Surrogate-model predictions

Cmcm YGe3(010)/R-3m Bi3Se4(0001) interface
functional: ML-r²SCAN+rVV10
work of separation per unit area: 2.14 J m⁻²

R-3m RbHoS2(0001)/I222 Ag2BaSnS4(010) interface
functional: ML-r²SCAN+rVV10
work of separation per unit area: 0.28 J m⁻²